Estimates for ideal, clean interfaces

[ML-estimated r2SCAN+rVV10] LiF (001)–Be (0001) interface (remark: this method failed a lab check: a work of adhesion's change between two substrates): work of separation = 0.33 J/m²
[ML-estimated r2SCAN+rVV10] hexagonal Cd (10-11) on top of hexagonal NbSe2 (0001): work of separation = 0.88 J/m²